# Predictions of a model fitted to DFT for real and hypothetical materials

In2 S1 [Pmna, No. 53]
functional: ML-hybrid DFT (HSE06)
predicted band gap: 0.0 eV